Output of a DFT surrogate (not first-principles results):

| crystal | symmetry | theory | constant-volume specific heat (Cv, 298 K) [J/(g K)] |
|---|---|---|---|
| Sc$_2$Cu | No. 139 | ML-DFT (r2SCAN) | 0.462 |